formula	space group	case	theory	ΔH_sol (elemental solute reference) [eV]
Co	P63/mmc	dilute Al solute	ML-DFT (r2SCAN)	-0.8